Estimates, from a fitted model

# ML-estimated mean atomic volume [Å³/atom]; ML-estimated point of fusion [K]
F1 O10 Tb3 Ti3: 11.7 2025
Co1 Eu1 Mo2 O8: 14.7 1421
B1 Co2 F2 K1 O3: 13.2 1189
Au1 Cd1 Cl1 O2: 17.5 997
Al$_2$B$_3$H$_7$C$_5$NO$_{12}$: 10.9 711
Cl2 H1 N1 O4 Se2 (P2$_1$/c, #14): 17.0 383
Co2 Cs1 Se3: 26 1119
Er2 Ni1 Si2: 18.3 1825
Mg1 Mn2 O6 Te1 (Fm$\bar{3}$m, #225): 11.1 1724
Al2Sc3 (I4/mcm): 21 1564
Ge4 Re3 Sc2: 16.0 1908
Cl3 Li13 N10 Sb4: 13.2 1069
Rb9Mg6C8O24F5: 14.0 1134
KSe4GdO14: 15.5 792
Br2 Hg1 K2 O12 S2 (Pnnm, #58): 16.1 686
Ce2HoVBr2O6: 17.1 1808